Values estimated by a neural network for materials that may not exist (not simulated directly):

* a-SiO2/a-HfO2 (oxide layer: 50% Lu + 50% Y): ML-r²SCAN (remark: a learned potential made the glass; this method failed a lab check; the HfO2 is largely crystalline) threshold voltage shift -0.312 V
* NbNi3 on O-terminated diamond(111): ML-r²SCAN interfacial energy σ -3.39 J m⁻²